GaAs/InxGa1−xSb (x = 0.0625) heterojunction, coherently strained to (001)-oriented In0.0625Ga0.9375Sb
functional: ML-HSE06 + spin-orbit coupling
remark: this method failed a lab check
electron barrier from the first layer into the second: 0.70 eV

Zn0.9375Cd0.0625S0.375Se0.625/Si1−xGex (x = 0.4375) heterojunction, coherently strained to (001)-oriented Si0.25Ge0.75
functional: ML-HSE06 + spin-orbit coupling
remark: this method failed a lab check
electron barrier from the first layer into the second: -0.23 eV